Surrogate-model predictions

Task: estimate the surrogate r2SCAN+rVV10 result for I4/mcm Nb5Ge3(110) on Pm-3n Mo3Si(110).
Answer: work of separation 4.9 J/m²

Q: What does surrogate r2SCAN+rVV10 give for I4/mcm Ta2B(001) grown on Im-3m Li(100)?
A: The work of separation is 2.1 J/m².

Q: What does surrogate r2SCAN+rVV10 give for I4/mcm Ba3SiO5(001) grown on Fd-3m C(110)?
A: The work of separation is 0.6 J/m².

Task: estimate the surrogate r2SCAN+rVV10 result for Al(111) on WO2(111) (tugarinovite structure) (remark: this method has passed no lab check, and failed one on pairs that react).
Answer: work of separation 2.1 J/m²

Q: What does surrogate r2SCAN+rVV10 give for a NiAl(110) coating on MoSi-terminated A15-type Mo3Si(001) (remark: this method has passed no lab check, and failed one on pairs that react)?
A: The work of separation is 3.5 J/m².

Task: estimate the surrogate r2SCAN+rVV10 result for Fm-3m MgSe(100) grown on P4/nmm ThOTe(001).
Answer: work of separation 0.3 J/m²

Task: estimate the surrogate r2SCAN+rVV10 result for P21/c Pd7Se2(001) grown on Pm-3m YMg(110).
Answer: work of separation 3.6 J/m²

Task: estimate the surrogate r2SCAN+rVV10 result for Fd-3m YPt2(111) grown on F-43m AgI(111)A (remark: this method failed a lab check: work of separation).
Answer: work of separation 1.6 J/m²

Task: estimate the surrogate r2SCAN+rVV10 result for C2/m TaTe2(20-1) grown on R-3m KHoS2(10-14) (remark: this method failed a lab check: work of separation).
Answer: work of separation 0.4 J/m²

Task: estimate the surrogate r2SCAN+rVV10 result for Pm-3m ScAl3(110) grown on P63/mcm Mn5Ge3(10-10).
Answer: work of separation 2.6 J/m²

Task: estimate the surrogate r2SCAN+rVV10 result for Pnma YAlO3(100) grown on I-42d CuBS2(101).
Answer: work of separation 1.2 J/m²

Q: What does surrogate r2SCAN+rVV10 give for Fm-3m Ir(110) on C2/c Bi2Se3O10(100) (remark: this method failed a lab check: work of separation)?
A: The work of separation is 1.8 J/m².

Task: estimate the surrogate r2SCAN+rVV10 result for Pm-3m MgPd(111) grown on R-3m Ti5Al2C3(0001).
Answer: work of separation 3.5 J/m²

Q: What does surrogate r2SCAN+rVV10 give for P4/mmm CuAu(110) on I41/amd YPO4(100) (remark: this method failed a lab check: work of separation)?
A: The work of separation is 0.7 J/m².

Task: estimate the surrogate r2SCAN+rVV10 result for Pm-3m TmIn3(111) grown on P42/mnm ZnF2(101) (remark: this method failed a lab check: work of separation).
Answer: work of separation 1.1 J/m²

Task: estimate the surrogate r2SCAN+rVV10 result for I4/mcm V5Si3(100) on Pm-3m LiTl(100).
Answer: work of separation 2.6 J/m²

Q: What does surrogate r2SCAN+rVV10 give for I4/mmm TiAl3(001) grown on P-3m1 Ni2In3(10-10)?
A: The work of separation is 3 J/m².

Q: What does surrogate r2SCAN+rVV10 give for P42/nmc ZrO2(101) grown on P42/mmc PtS(110)?
A: The work of separation is 0.8 J/m².

Task: estimate the surrogate r2SCAN+rVV10 result for Fm-3m BaS(100) grown on Fm-3m SrTe(100).
Answer: work of separation 0.9 J/m²

Q: What does surrogate r2SCAN+rVV10 give for Fm-3m Al(100) grown on I-42d ZnGeAs2(100) (remark: this method failed a lab check: work of separation)?
A: The work of separation is 1.3 J/m².

Q: What does surrogate r2SCAN+rVV10 give for Fdd2 Y3Ge5(001) grown on P-6m2 WN(0001)?
A: The work of separation is 3.8 J/m².

Q: What does surrogate r2SCAN+rVV10 give for a Ba(110) coating on BaO-terminated cubic perovskite-type BaTiO3(001) (remark: this method failed a lab check: a work of adhesion's change between two substrates)?
A: The work of separation is 0.4 J/m².

Task: estimate the surrogate r2SCAN+rVV10 result for Pm-3m AuZn(111) grown on Pa-3 FeS2(100) (remark: this method failed a lab check: work of separation).
Answer: work of separation 1.2 J/m²

Q: What does surrogate r2SCAN+rVV10 give for Ccce AuSn4(001) grown on P-6m2 NbN(10-10)?
A: The work of separation is 0.9 J/m².

Task: estimate the surrogate r2SCAN+rVV10 result for P21/m Nb2Se3(10-1) grown on Pbam Ca2SnO4(101) (remark: this method failed a lab check: work of separation).
Answer: work of separation 0.9 J/m²

Q: What does surrogate r2SCAN+rVV10 give for Fd-3m MgCu2(100) grown on I41/amd ScPO4(110) (remark: this method failed a lab check: work of separation)?
A: The work of separation is 0.8 J/m².

Q: What does surrogate r2SCAN+rVV10 give for an Os(0001) coating on rhombohedral MoB2-type MoB2(01−12) (remark: this method has passed no lab check, and failed one on pairs that react)?
A: The work of separation is 4.1 J/m².

Q: What does surrogate r2SCAN+rVV10 give for R-3m RbDyS2(10-14) grown on I-42d ZnSnSb2(110)?
A: The work of separation is 0.6 J/m².

Task: estimate the surrogate r2SCAN+rVV10 result for P213 PtAl(110) on P4/mmm TiAl(110).
Answer: work of separation 3.4 J/m²

Q: What does surrogate r2SCAN+rVV10 give for P-3m1 NiTe2(0001) grown on I-42d AgGaS2(101) (remark: this method failed a lab check: work of separation)?
A: The work of separation is 0.4 J/m².

Q: What does surrogate r2SCAN+rVV10 give for Fm-3m ScSb(100) grown on Pm-3m YbPd(111)?
A: The work of separation is 2 J/m².

Q: What does surrogate r2SCAN+rVV10 give for F-43m ZnSe(110) on I4mm Pb2ZrTiO6(100) [perovskite (110)]?
A: The work of separation is 1 J/m².